AsTa2S3 (P21), (001) surface by ML-r2SCAN+rVV10 → surface energy γ 0.34 J m⁻²
Zn6CoPd (Pm-3) by ML-r²SCAN → estimated energy band gap 0.00 eV
Au6 Ni1 P2 Pd5 Th1 (Pm) by ML-r²SCAN → ħω_p 3.43 eV
Mg3TeSe2 (Cmc21) by ML-HSE → estimated energy band gap 3.48 eV
Ac1 Ga1 Hf1 O5 (C2/c) by ML-HSE → electronic part of the relative permittivity (ε$_{el}$) 3.70
Ca3Be5Zn10P12 (P2/m) by ML-r2SCAN+rVV10, quasi-harmonic to first order → r²SCAN orientation-averaged coefficient of linear thermal expansion at room temperature 11.8 ppm/°C
Cu5 Ga3 Te25 Ti3 Y8(100) surface (P2$_1$/m) by ML-r2SCAN+rVV10 → WF 4.84 eV
cubic SrS (100)/orthorhombic BaSiO$_3$ (001) by ML-r2SCAN+rVV10 with HSE06 band edges → band offset VBM(SrS) − VBM(BaSiO$_3$) 2.17 eV
Au1 Ge1 Tb1 (Pnma) by ML-r²SCAN (remark: 4f levels left out) → estimated energy band gap 0.00 eV
Mn2O(LaO3) (P21/c) by ML-r2SCAN+U and HSE06 → static k value 21.1
a-Nb$_5$Te$_{54}$S$_{41}$ (at.%) by ML-r2SCAN+rVV10 (remark: a learned potential made the glass) → material density 4.59 g/cm³
ordered Cd$_{0.125}$Zn$_{0.875}$O$_2$ (R$\bar{3}$) by ML-r²SCAN → modulus of rigidity (G) 61 GPa
Ba8AlGa3Pt4O8 (P4/nmm), (001) surface by ML-r²SCAN → surface energy γ 0.41 J m⁻²
As1 Cr1 Mn1 Ru1 (F$\bar{4}$3m) by ML-r²SCAN → estimated energy band gap 0.00 eV
CoCrO$_4$·5H$_2$O(11$\bar{2}$) surface (P$\bar{1}$) by ML-r2SCAN+rVV10 → E$_{vac}$ − E$_{VBM}$ 5.44 eV
Ge1 V5(101) surface (C2/m) by ML-r2SCAN+rVV10 → WF 4.00 eV
a-(SiO$_2$)$_{0.675}$(P$_2$O$_5$)$_{0.179}$(B$_2$O$_3$)$_{0.146}$ by ML-r²SCAN (remark: a learned potential made the glass) → static dielectric constant 4.03
C2 Mg1 O6 Ra1 (R$\bar{3}$m) by ML-r²SCAN → modulus of rigidity (G) 33.0 GPa
Ca1 Ga2 K6 Pd3 Si2 (C2/m) by ML-r²SCAN → ħω_p 2.35 eV
Nb1 O4 P1 (Pna2$_1$) by ML-r²SCAN → estimated energy band gap 0.64 eV
amorphous SiO$_2$/HfO$_2$ with a mixed-oxide dipole layer (50% Ca, 50% Pr) by ML-r²SCAN (remark: a learned potential made the glass; this method failed a lab check; the HfO2 is largely crystalline) → V$_t$ shift -0.777 V
NbF2 (Pbcn), (110) surface by ML-r²SCAN → E$_{vac}$ − E$_{VBM}$ 4.22 eV
C in Co at 650 K by ML-r²SCAN → grain boundary segregation free energy -0.66 eV
Ca8 Sb2 Se5(130) surface (Cmc2$_1$) by ML-r²SCAN → surface energy γ 0.53 J m⁻²
Se1 Sm2 Te2 (R$\bar{3}$m), Te monovacancy, at the allowed chemical potentials that minimize its formation energy by ML-r2SCAN+rVV10 with HSE06 band edges (remark: further charges may be stable) → midgap formation energy 1.11 eV
Au2 Be3 Mg1 Te12 (P2/m) by ML-r²SCAN → estimated energy band gap 0.03 eV
amorphous Fe91Y9 oxide by ML-r2SCAN+rVV10 (remark: a learned potential made the glass) → energy of formation ΔE$_f$ -2.20 eV atom⁻¹
monolayer WSSe (Se side down) on In(001) by ML-r2SCAN+rVV10 with HSE06 band edges (remark: this method failed a lab check) → n-type SBH 0.84 eV
a-(TeO$_2$)$_{0.571}$(ZnO)$_{0.408}$(La$_2$O$_3$)$_{0.02}$ by ML-r2SCAN+rVV10 (remark: a learned potential made the glass) → material density 5.57 g/cm³
Sn (101) contact to 1L-MoSSe (S side down) by ML-r2SCAN+rVV10 with HSE06 band edges (remark: this method failed a lab check) → n-type SBH 0.38 eV
Fe9 Mg9 Ta2 W4(111) surface (P$\bar{4}$m2) by ML-r²SCAN → r2SCAN E$_{ad}$(NH$_3$) -1.15 eV
Mn1 Se3 Zr1 (Fddd) by ML-r2SCAN+rVV10 → estimated energy band gap 0.52 eV